As discussed, the ML-estimated characteristic Debye temperature of B2MnGe is 810 K.